Calculated results with some random noise added

At the approximate HSE06 level, a nearest-neighbor pair of Y on the Hf site and Al at a Si site in hafnon (HfSiO4) shows a defect-pair binding energy for Al_Si(-1) + Y_Hf(-1) → Al_Si–Y_Hf(-2) of -0.58 eV.
According to approximate HSE06, a complex of Ge at an Al site and Mg replacing an Al atom in wurtzite AlN [P63mc] has a binding energy (positive if they attract) (Ge_Al(+1) + Mg_Al(-1) → Ge_Al–Mg_Al(0)) of 0.31 eV.
At the approximate HSE06 level, the Mn_Ga-Zn_Ga complex in wurtzite GaN shows a position of the -1/-2 level above the VBM of 2.05 eV.
At the approximate HSE06 level, the nearest-neighbour pair of one Cl atom in place of a host O atom and substitutional Ca on the Ga site in β-Ga2O3 shows a complex binding energy, Ca_Ga(0) + Cl_O(+1) → Ca_Ga–Cl_O(+1) of 0.3 eV.
According to approximate HSE06, a B_Si substitution in 4H-SiC [P63mc] has a position of the 0/-1 level above the VBM of -0.23 eV.
At the approximate HSE06 level, a single Ga atom replacing Hf adjacent to Y at a site normally held by Zr in HfZrO4 [Pc] (an ordered alloy) shows a binding energy (attraction positive) for Ga_Hf(-1) + Y_Zr(-1) → Ga_Hf–Y_Zr(-2) of 0.1 eV.
According to approximate HSE06, Be on B's site next to N on B's site in bulk hexagonal BN has a E_C − ε(0/-1) of 2.19 eV.
According to approximate HSE06, the Ti_Hf substitutional defect adjacent to the V_O defect in polar orthorhombic HfO2 has a pair binding energy for a Fermi level at the conduction band's bottom of -0.46 eV.
According to approximate r2SCAN, interstitial C carrying total charge -2 in Al2O3 (corundum) has a rate-limiting migration barrier (in all three dimensions) of 2.08 eV.
According to approximate HSE06, the first-neighbour pair formed by the Si_Ga substitutional defect and the Zn monovacancy in crystalline InGaZnO4, with Ga and Zn ordered in rows has a reaction energy gain for Si_Ga(+1) + v_Zn(-2) → Si_Ga–v_Zn(-1) of 0.94 eV.
According to approximate HSE06, the first-neighbour pair formed by Ge on the Zr sublattice and the Zr vacancy in monoclinic ZrO2 (remark: Ge_Zr–v_Zr(-6) may not be converged; v_Zr can rearrange into a lower defect) has a binding energy when E_F lies at the conduction band's bottom of -1.01 eV.
According to approximate HSE06, H at an interstitial site and a single Ga atom replacing Si side by side in α-quartz SiO2 has a distance of the 0/-2 level below the conduction band of 1.06 eV.